Estimates, from a fitted model

Columns: ML-estimated hardness [GPa]; ML-estimated bulk modulus B [GPa]; ML-estimated melting point [K]; ML-estimated formation energy [eV/atom]
BeF0.4I1.6, 1.54, 15, 729, -1.14
B2CoDy2Ru5, 9.5, 210, 1820, -0.45
HMn2O4, 9.1, 130, 1330, -1.76
C0.96N0.04, 40.4, 130, 1842, 0.04
Mo0.4Pd0.6, 3.80, 230, 1771, -0.08
Ti0.05Nb0.95C, 24.5, 300, 3567, -0.73
CrMnZn0.15Fe0.85CoNi, 1.93, 140, 1415, -0.12
Se6Sr, 0.90, 22, 695, -0.59